Estimated by a model fitted to DFT

Compound	Functional	Remark	Work of separation [J m-2]
film of Ag2F (01-11) on Cu2CdSiS4 (010)	surrogate r2SCAN+rVV10	this method failed a lab check: work of separation	0.73
film of Ta2Te3 (20-1) on MgAl2Se4 (0001)	surrogate r2SCAN+rVV10	this method failed a lab check: work of separation	0.22
P21/m ZrTe3(10-1) on P63/mcm Zr5Al3C(10-10)	surrogate r2SCAN+rVV10	-	1.79
film of AuSn4 (001) on TmIn3 (110)	surrogate r2SCAN+rVV10	-	1.5
film of BaB2Se6 (001) on KF (100)	surrogate r2SCAN+rVV10	-	0.21
film of CuAlSe2 (110) on SrHfO3 (001)	surrogate r2SCAN+rVV10	-	1.61
film of Hf3Si2 (111) on ScSi (001)	surrogate r2SCAN+rVV10	-	2.86
Fd-3m LaMg2(110) on Pnma Ni2Si(001)	surrogate r2SCAN+rVV10	-	3.47
film of ZrRu (111) on AlB2-type YSi2 (11-20)	surrogate r2SCAN+rVV10	-	3.9
film of SrO2 (001) on K3OI (100)	surrogate r2SCAN+rVV10	-	0.56
film of NbRu (101) on FeAs2 (101)	surrogate r2SCAN+rVV10	this method failed a lab check: work of separation	3.7
film of Zr2InN (0001) on PtAl (110)	surrogate r2SCAN+rVV10	-	3.99
film of MoSi2 (001) on Te2SO7 (010)	surrogate r2SCAN+rVV10	this method failed a lab check: work of separation	1.01
film of Nb5Se4 (110) on Nb4O5 (100)	surrogate r2SCAN+rVV10	-	1.95
film of Ir3Ge7 (110) on PtAs2 (110)	surrogate r2SCAN+rVV10	this method failed a lab check: work of separation	2.22
Fm-3m NiO(100) on P4/nmm CaHCl(001)	surrogate r2SCAN+rVV10	-	0.43